Surrogate-model predictions

crystal, symmetry, system, theory, remark, result
4H-SiC, -, N-on-C substitution and the S-on-Si substitution on neighbouring sites, ML-estimated HSE06, shallow levels aren't counted, 0/-1 thermodynamic level (from VBM) 3 eV
bulk 2H-MoS2, -, Sr at a Mo site paired with a Mo vacancy, ML-estimated HSE06, shallow levels aren't counted, transition level above valence band (0/-1) 0.36 eV
cubic In2O3, -, Y on In's site next to interstitial Cr, ML-predicted HSE06, shallow levels aren't counted, transition level for +3/+2 relative to the VBM 1.36 eV
wurtzite GaN, -, substitutional Mn on the Ga sublattice beside a Fe atom occupying a Ga site, ML-estimated HSE06, shallow levels aren't counted, transition level above valence band (+2/+1) 0.22 eV
HfO2, Pca21, nearest-neighbor pair of P substituting for Hf and N in place of one O atom, ML-predicted HSE06, shallow levels aren't counted, transition level above valence band (+6/+4) 0.94 eV
α-quartz SiO2, -, O at an interstitial site paired with the F_O substitutional defect at nearest-neighbour distance, ML-HSE06, shallow levels aren't counted, ε(+1/0) − E_V 1.49 eV
diamond-cubic Ge, Fd-3m, nearest-neighbor pair of rhenium on the germanium site and nickel in place of one germanium atom, ML-predicted HSE06, shallow levels aren't counted, transition level above valence band (0/-1) 0.68 eV
zincite (zinc oxide), -, substitutional boron on the zinc site neighboring a vanadium interstitial defect, surrogate DFT-HSE06, shallow levels aren't counted, transition level (+4/+3) above Ev 0.94 eV
diamond cubic Si, Fd-3m, Fe_Si-O_i pair, ML-predicted HSE06, shallow levels aren't counted, E(+1/0) − E_VBM 0.28 eV
monoclinic ZrO2, -, calcium atom occupying a zirconium site paired with rhenium at a zirconium site, ML-predicted HSE06, shallow levels aren't counted, position of the -2/-3 level above the VBM 5.13 eV
monoclinic Ga2O3, -, Ni_Ga-Zn_Ga pair, surrogate HSE06, shallow levels aren't counted, transition level above valence band (+1/0) 0.85 eV
zinc-blende InP, -, single Si atom replacing P and C at a site normally held by P side by side, ML-predicted HSE06, shallow levels aren't counted, thermodynamic charge transition level (+2/-2) from the valence band 0.42 eV
zinc-blende GaAs, F-43m, Na_Ga-Na_i pair, ML-predicted HSE06, shallow levels aren't counted, (0/-1) level measured from the valence band maximum 0.04 eV
hexagonal BN, -, K atom at an interstitial site beside Si replacing a B atom, surrogate HSE06, shallow levels aren't counted, transition level for +1/0 relative to the VBM 2.67 eV
A-type La2O3, -, silicon on the oxygen site beside nitrogen on the oxygen site, ML-estimated HSE06, shallow levels aren't counted, transition level above valence band (+3/+1) 2.93 eV
HfZrO4, Pc, "Ta occupying one Hf site adjacent to In at a site normally held by Zr, an ordered alloy", ML-estimated HSE06, shallow levels aren't counted, -4/-5 ionization level above the VBM 5.52 eV
rutile SnO2, P42/mnm, As_Sn substitution paired with Zn at a Sn site, ML-predicted HSE06, shallow levels aren't counted, transition level for +2/+1 relative to the VBM 0.09 eV
diamond, -, 1NN complex of the B-on-C substitution with one Ag atom in place of a host C atom, ML-HSE06, shallow levels aren't counted, +1/0 thermodynamic level (from VBM) 0.86 eV
InGaZnO4, P2/m, "Ta at a Ga site paired with the O vacancy, an ordered alloy", estimated HSE06, shallow levels aren't counted, +4/+2 charge-state transition energy above the VBM 1.99 eV
wurtzite AlN, P63mc, Ag on the Al sublattice in the first coordination shell of the Te-on-N substitution, ML-HSE06, shallow levels aren't counted, transition level above valence band (+4/+3) 0.18 eV
α-Al2O3, -, first-neighbour pair formed by a single Li interstitial and F at a site normally held by O, ML-HSE06, shallow levels aren't counted, (+2/0) level measured from the valence band maximum 6.6 eV
β-Si3N4, -, nearest-neighbor pair of interstitial Si and Mn on the Si site, surrogate HSE06, shallow levels aren't counted, -1/-2 ionization level above the VBM 4.79 eV
sphalerite (ZnS), -, nearest-neighbour configuration of As substituting for Zn and a vacancy on the S sublattice, ML-estimated HSE06, shallow levels aren't counted, transition level above valence band (+1/0) 2.02 eV
2H-WS2, -, Ag on W's site next to Se on S's site, surrogate HSE06, shallow levels aren't counted, energy of the -1/-2 transition above the valence band top 0.9 eV